Calculated results with some random noise added

We ran approximate HSE06 on the (Si_Y–Al_Y) defect complex in cubic yttrium oxide and found that its binding energy (Al_Y^0 + Si_Y^1+ → (Al_Y-Si_Y)^1+, positive if bound) is 0.61 eV.
When the (V_P–Mg_Ga) defect complex in zinc-blende gallium phosphide [F-43m] is calculated with approximate HSE06 (remark: v_P can rearrange into a lower defect), the binding energy (E_F = E_v + E_g/2, positive if bound) is 0.99 eV.